Machine-learning estimates, not calculations

Within ML-estimated r2SCAN+rVV10, Co2MnSi(110) grown on GaAs(110) (remark: this method failed a lab check: work of separation) is found to have a work of separation of 2.21 J/m².

Within ML-estimated r2SCAN+rVV10, PdGa(110) grown on BaTiF6(10-10) (remark: this method failed a lab check: work of separation) is found to have a work of separation of 0.3 J/m².

Within ML-estimated r2SCAN+rVV10, Ag(100) grown on hexagonal NbN(10-10) is found to have a work of separation of 1.82 J/m².

Within ML-estimated r2SCAN+rVV10, NbP(103) grown on TiIr3(100) is found to have a work of separation of 4.47 J/m².

Ba4Sb2O(001) grown on Cs2PtCl6(111) was studied in ML-estimated r2SCAN+rVV10, where its work of separation equals 0.53 J/m².

Within ML-estimated r2SCAN+rVV10, Mo2N(001) grown on RbYS2(0001) (remark: this method failed a lab check: work of separation) is found to have a work of separation of 0.27 J/m².

Hf5Si3(10-10) grown on K(100) was studied in ML-estimated r2SCAN+rVV10, where its work of separation equals 0.91 J/m².

tetragonal MoO2(101) grown on ScCl3(0001) was studied in ML-estimated r2SCAN+rVV10 (remark: this method failed a lab check: work of separation), where its work of separation equals 0.36 J/m².